Q: What does ML-r²SCAN give for cubic AgMnRuSn (F-43m)?
A: The highest spin moment in any atom-centred sphere is 3.97 μB.